Compound & Theory & Remark & n-SBH [eV] \\
\hline
Hf2Cu on c-BN(110) & ML-r²SCAN with HSE06 band edges & this method failed a lab check & 3.25 \\
Pt₂Ga₃/AlN(10-10) interface & ML-r²SCAN with HSE06 band edges & this method failed a lab check & 2.95 \\
CuSe₂/GaN(0001) interface & ML-r²SCAN with HSE06 band edges & this method failed a lab check & 0.48 \\
HfPt₃/GaSb(110) interface & ML-r²SCAN with HSE06 band edges & this method failed a lab check & 0.35 \\
YNi/Ge(111) interface & ML-r²SCAN with HSE06 band edges & this method failed a lab check & 0.43 \\
ZrNi₂Ga/β-Ga₂O₃(010) interface & ML-r²SCAN with HSE06 band edges & this method failed a lab check & 0.22 \\
YGa2 on Si(111), with segregated Ir & ML-r²SCAN with HSE06 band edges & this method failed a lab check & 0.33 \\
ReO₃/BP(001) interface & ML-r²SCAN with HSE06 band edges & this method failed a lab check & 1.12 \\
PdZn/GaP(001) interface & ML-r²SCAN with HSE06 band edges & this method failed a lab check & 1.27 \\
Sn/3C-SiC(001) interface & ML-r²SCAN with HSE06 band edges & this method failed a lab check & 0.41 \\
Ta₅Sb₄/Si(001) interface & ML-r²SCAN with HSE06 band edges & this method failed a lab check & 0.49 \\
FeZn₁₃/ZnO(0001) interface & ML-r²SCAN with HSE06 band edges & this method failed a lab check & 0.02 \\